Within ML-hybrid DFT (HSE06), the (0001) surface of CaZn2As2 (P-3m1) (from the bulk band edges) is found to have an ionization potential of 4.7 eV.
Within ML-r2SCAN+rVV10, a (110)-oriented AgCoTe2 surface (#122) (from the bulk band edges) is found to have an ionization potential of 5.2 eV.
a (110)-oriented Si2Se3O surface (#2) (from the bulk band edges) was studied in ML-hybrid DFT (HSE06), where its ionization potential equals 6.7 eV.
Within ML-r2SCAN+rVV10, the (10-10) facet of magnesium sulphide (MgS) (#186) (from the bulk band edges) is found to have an ionization potential of 6.9 eV.
Within ML-r2SCAN+U, the (10-2) surface of Li4PbFeO6 (C2) (from the bulk band edges) is found to have an ionization potential of 5.6 eV.
The (100) surface of MnV2Se4 (C2/m) (from the bulk band edges) was studied in ML-r2SCAN+rVV10, where its ionization potential equals 4.3 eV.
Within ML-hybrid DFT (HSE06), a (001)-oriented Na4CoO4 surface (#2) (from the bulk band edges) is found to have an ionization potential of 4.6 eV.
Within ML-DFT (r2SCAN), the (001) facet of silicon carbide (SiC) (#58) (from the bulk band edges) is found to have an ionization potential of 6.1 eV.
Within ML-hybrid DFT (HSE06), the (110) surface of HgCdS2 (Pmc21) (from the bulk band edges) is found to have an ionization potential of 6.3 eV.
a (100)-oriented Hg2Mg2ZnTe5 surface (#119) (from the bulk band edges) was studied in ML-r2SCAN+rVV10, where its ionization potential equals 5.4 eV.
a (1-10)-oriented CuC4N2H4F2 surface (#1) (from the bulk band edges) was studied in ML-r2SCAN+rVV10, where its ionization potential equals 6.0 eV.
Within ML-DFT (r2SCAN), a (114)-oriented MgCdS2 surface (#115) (from the bulk band edges) is found to have an ionization potential of 6.5 eV.
Within ML-hybrid DFT (HSE06), a (120)-oriented Ba(GeH)2·H2Ge surface (#26) (from the bulk band edges) is found to have an ionization potential of 4.5 eV.
The (120) surface of Mg8Si7Ag14TeSe28 (Pmn21) (from the bulk band edges) was studied in ML-hybrid DFT (HSE06), where its ionization potential equals 6.0 eV.
Within ML-hybrid DFT (HSE06), a (111)-oriented Sr2SnO2S2 surface (#12) (from the bulk band edges) is found to have an ionization potential of 5.4 eV.
Within ML-DFT (r2SCAN), the (10-10) facet of strontium indate (SrIn2O4) (#173) (from the bulk band edges) is found to have an ionization potential of 6.0 eV.
The (101) surface of Cu2HgSiTe4 (I-42m) (from the bulk band edges) was studied in ML-r2SCAN+rVV10, where its ionization potential equals 4.6 eV.
Within ML-DFT (r2SCAN), a (201)-oriented Zn3BN3 surface (#62) (from the bulk band edges) is found to have an ionization potential of 4.5 eV.
Within ML-hybrid DFT (HSE06), a (210)-oriented TaFeRuGa surface (#216) (from the bulk band edges) is found to have an ionization potential of 4.2 eV.
Within ML-DFT (r2SCAN), the (102) surface of NbO2 (P21/c) (from the bulk band edges) is found to have an ionization potential of 4.4 eV.
a (100)-oriented Mn15CrO32 surface (#12) (from the bulk band edges) was studied in ML-hybrid DFT (HSE06), where its ionization potential equals 8.6 eV.
a (10-110)-oriented GeSbAsSe2S2 surface (#166) (from the bulk band edges) was studied in ML-r2SCAN+rVV10, where its ionization potential equals 4.9 eV.
a (101)-oriented CsPr2AgO4 surface (#19) (from the bulk band edges) was studied in ML-hybrid DFT (HSE06) (remark: 4f levels left out), where its ionization potential equals 4.4 eV.
The (100) surface of AlGeTaO6 (P42nm) (from the bulk band edges) was studied in ML-DFT (r2SCAN), where its ionization potential equals 8.4 eV.
The (10-1) surface of BaRuP2O7 (P21/c) (from the bulk band edges) was studied in ML-hybrid DFT (HSE06), where its ionization potential equals 5.6 eV.
a (001)-oriented NaNd2FeO6 surface (#4) (from the bulk band edges) was studied in ML-r2SCAN+U (remark: 4f levels left out), where its ionization potential equals 4.8 eV.
a (230)-oriented Gd6Ta4CrO22 surface (#7) (from the bulk band edges) was studied in ML-hybrid DFT (HSE06), where its ionization potential equals 7.7 eV.
Within ML-DFT (r2SCAN), the (100) surface of MnS2 (Pa-3) (from the bulk band edges) is found to have an ionization potential of 5.1 eV.
Within ML-hybrid DFT (HSE06), a (150)-oriented GaAsSe3 surface (#36) (from the bulk band edges) is found to have an ionization potential of 5.8 eV.
a (001)-oriented Al2Ge2O7 surface (#15) (from the bulk band edges) was studied in ML-hybrid DFT (HSE06), where its ionization potential equals 8.5 eV.
Within ML-DFT (r2SCAN), a (010)-oriented Bi(SO4)Cl surface (#14) (from the bulk band edges) is found to have an ionization potential of 8.2 eV.
a (100)-oriented K2Ni(H2Ta2O7)2·2H2O surface (#2) (from the bulk band edges) was studied in ML-hybrid DFT (HSE06), where its ionization potential equals 6.6 eV.